Q: What does ML-HSE06 give for Ag₂MgGeSe₄ in I4̄2m, tetragonal?
A: The predicted bandgap energy is 1.22 eV.

Task: estimate the ML-HSE06 result for Ca2YTaO6 in I4/m.
Answer: predicted bandgap energy 5.51 eV

Task: estimate the ML-HSE06 result for Ga₂AlAsTe₃ in Cc, monoclinic.
Answer: predicted bandgap energy 1.17 eV

Q: What does ML-HSE06 give for MgBeO₂ in Pna2₁, orthorhombic?
A: The predicted bandgap energy is 6.66 eV.